# Estimates from a network trained on simulations for possibly hypothetical materials (not simulated directly)

ML-r2SCAN meta-GGA gives NaNiVO4 (Imma) a ZPVE of 68.3 meV per atom.
ML-r2SCAN+rVV10 predicts that CuCS3 (P21/m) has a ZPVE of 60.1 meV per atom.